Machine-learning estimates, not calculations

estimated HSE gives a carbon–cobalt defect pair (C<sub>Ti</sub>–Co<sub>i</sub>) in anatase (titanium dioxide) a complex binding energy (positive = bound) for C<sub>Ti</sub><sup>0</sup> + Co<sub>i</sub><sup>3+</sup> -> (C<sub>Ti</sub>–Co<sub>i</sub>)<sup>3+</sup> of 1.17 eV.
surrogate HSE predicts that a sulfur–yttrium defect pair (S<sub>O</sub>–Y<sub>Zr</sub>) in monoclinic HZO [Pc] (an ordered alloy) has a complex binding energy (positive = bound) for neutral pair from neutral constituents of 1.28 eV.
ML-HSE gives a carbon–tungsten defect pair (C<sub>Hf</sub>–W<sub>Hf</sub>) in ferroelectric orthorhombic hafnium oxide a complex binding energy (positive = bound) for neutral pair from neutral constituents of 0.63 eV.
ML-HSE predicts that a lutetium–yttrium defect pair (Lu<sub>B</sub>–Y<sub>B</sub>) in cubic boron nitride [F-43m] has a complex binding energy (positive = bound) for E<sub>F</sub> = E<sub>v</sub> + E<sub>g</sub>/2 of 0.22 eV.